Calculated results with some random noise added

Substitutional Zr on the Hf sublattice beside Ti on the Hf site in HfO2 [Pca21] was studied in approximate HSE06, where its position of the +1/0 level above the VBM equals 0.15 eV.